formula, space group, case, functional, remark, result
Ni2VWO6, I4/m, -, ML-r²SCAN+U, -, hole effective mass mp* 4 m0
C2/m TaSb2(20-1) on Im-3 IrSb3(110), -, -, ML-r²SCAN+rVV10, this method failed a lab check, work per unit area to separate the interface into two free surfaces 1.5 J/m2
Pt (platinum), -, dilute solid solution of tellurium, ML-r²SCAN, -, solution enthalpy referenced to the pure solute element 0.6 eV
BaSc3Fe3SiTe4, P-1, -, ML-r²SCAN, -, hole effective mass mp* 1.9 m0